Machine-learning estimates, not calculations

## Pm-3m LaPd3(100) on a Pnma SrRuO3(010) substrate
ML-predicted r²SCAN+rVV10 results
ideal work of separation: 3.54 J/m^2

## I41md NbP(101) on a F-43m InAs(110) substrate
ML-predicted r²SCAN+rVV10 results
remark: this method failed a lab check: work of separation
ideal work of separation: 1.78 J/m^2

## Pm-3m CoAl(110) on a R-3c Ni3C(01-12) substrate
ML-predicted r²SCAN+rVV10 results
ideal work of separation: 4.27 J/m^2

## P6422 TaSi2(10-10) on Fm-3m Rb2O(110)
ML-predicted r²SCAN+rVV10 results
remark: this method failed a lab check: work of separation
ideal work of separation: 2.54 J/m^2

## Fm-3m ZrB12(110) on a Fm-3m Li2Se(110) substrate
ML-predicted r²SCAN+rVV10 results
remark: this method failed a lab check: work of separation
ideal work of separation: 1.37 J/m^2

## Fd-3m YNi2(100) on a R-3 BaSnF6(10-10) substrate
ML-predicted r²SCAN+rVV10 results
remark: this method failed a lab check: work of separation
ideal work of separation: 3.51 J/m^2

## I41md TaAs(101) on a P4/mbm Hf3Si2(111) substrate
ML-predicted r²SCAN+rVV10 results
ideal work of separation: 3.77 J/m^2

## P213 PtAl(100) on a F-43m BAs(100) substrate
ML-predicted r²SCAN+rVV10 results
remark: this method failed a lab check: work of separation
ideal work of separation: 1.81 J/m^2

## Fd-3m Fe3O4(110) on a Pm-3n Mo3Si(110) substrate
ML-predicted r²SCAN+rVV10 results
ideal work of separation: 2.88 J/m^2

## Cmcm YSi(010) on a P63/mmc SrCuAs(11-20) substrate
ML-predicted r²SCAN+rVV10 results
remark: this method failed a lab check: work of separation
ideal work of separation: 1.44 J/m^2

## Imm2 Cu2SnTe3(010) on Cmcm CaTi2O4(021)
ML-predicted r²SCAN+rVV10 results
ideal work of separation: 1.52 J/m^2

## R-3m PtTe(0001) on an I4/mmm MoSi2(110) substrate
ML-predicted r²SCAN+rVV10 results
ideal work of separation: 1.31 J/m^2

## I4/mmm TaNi2(001) on Pm-3m CoGa(110)
ML-predicted r²SCAN+rVV10 results
ideal work of separation: 3.78 J/m^2

## P-3m1 Sb2Te(0001) on a Fm-3m NdTe(100) substrate
ML-predicted r²SCAN+rVV10 results
ideal work of separation: 0.72 J/m^2

## P-3m1 TiSe2(0001) on a P6/mmm CoSn(0001) substrate
ML-predicted r²SCAN+rVV10 results
ideal work of separation: 1.31 J/m^2

## I4/mcm CoSn2(100) on a Fm-3m Ca(110) substrate
ML-predicted r²SCAN+rVV10 results
ideal work of separation: 2.18 J/m^2

## I4/mmm SrGa4(112) on a Fm-3m TbAs(100) substrate
ML-predicted r²SCAN+rVV10 results
ideal work of separation: 1.03 J/m^2

## Pm-3m FeRh(110) on a Fd-3m Ti2C(100) substrate
ML-predicted r²SCAN+rVV10 results
ideal work of separation: 3.59 J/m^2

## P-3m1 MgO2H2(0001) on a Fm-3m Li2O(111) substrate
ML-predicted r²SCAN+rVV10 results
ideal work of separation: 0.79 J/m^2

## Pa-3 MgTe2(100) on P4/mmm K2PtCl4(001)
ML-predicted r²SCAN+rVV10 results
ideal work of separation: 0.2 J/m^2

## Imma NiFe2O4(100) [spinel (110)] on a Fm-3m ThO2(111) substrate
ML-predicted r²SCAN+rVV10 results
ideal work of separation: 0.96 J/m^2

## R-3c Ni3C(10-14) on an I41/a BaAu2O4(112) substrate
ML-predicted r²SCAN+rVV10 results
remark: this method failed a lab check: work of separation
ideal work of separation: 3.63 J/m^2

## R-3m RbHoO2(0001) on I4/mcm TlInTe2(110)
ML-predicted r²SCAN+rVV10 results
ideal work of separation: 0.39 J/m^2

## P42/mnm TaO2(100) on R-3m B(01-12)
ML-predicted r²SCAN+rVV10 results
remark: this method failed a lab check: work of separation
ideal work of separation: 2.9 J/m^2

## P6/mmm LaCu2(0001) on a Fdd2 Ag2O3(110) substrate
ML-predicted r²SCAN+rVV10 results
remark: this method failed a lab check: work of separation
ideal work of separation: 9.56 J/m^2

## P6/mmm YSi2(10-11) on Pm-3m SrTiO3(110)
ML-predicted r²SCAN+rVV10 results
remark: this method failed a lab check: work of separation
ideal work of separation: 1.42 J/m^2

## I4/mcm Mo5Si3(101) on a P42/mnm MnF2(100) substrate
ML-predicted r²SCAN+rVV10 results
remark: this method failed a lab check: work of separation
ideal work of separation: 1.25 J/m^2

## Pm-3m VIr3(111) on Fm-3m PtIn2(111)
ML-predicted r²SCAN+rVV10 results
ideal work of separation: 2.65 J/m^2

## P6/mmm TaB2(0001) on a Pm-3m TbMg(100) substrate
ML-predicted r²SCAN+rVV10 results
ideal work of separation: 3.91 J/m^2

## P63/mmc V2AlC(0001) on Fm-3m PbS(110)
ML-predicted r²SCAN+rVV10 results
remark: this method failed a lab check: work of separation
ideal work of separation: 2.77 J/m^2

## I4/m Ti5Se4(110) on a P-3m1 CaCd2P2(10-11) substrate
ML-predicted r²SCAN+rVV10 results
remark: this method failed a lab check: work of separation
ideal work of separation: 0.76 J/m^2

## P4/mmm CuAu(001) on a Pm-3m BaSnO3(100) substrate
ML-predicted r²SCAN+rVV10 results
remark: this method failed a lab check: work of separation
ideal work of separation: 2.25 J/m^2